# Learned estimates of DFT results for materials that may not exist (not calculations)

ML-r²SCAN run on copper containing dissolved phosphorus at 900 kelvin finished: free energy change per solute atom on segregation from the bulk to grain boundaries = -0.83 eV
ML-r²SCAN run on nickel containing dissolved niobium at 500 kelvin finished: free energy change per solute atom on segregation from the bulk to grain boundaries = -0.62 eV
ML-r²SCAN run on nickel containing dissolved carbon at 900 kelvin finished: free energy change per solute atom on segregation from the bulk to grain boundaries = -0.79 eV
ML-r²SCAN run on platinum containing dissolved mercury at 700 kelvin finished: free energy change per solute atom on segregation from the bulk to grain boundaries = -0.33 eV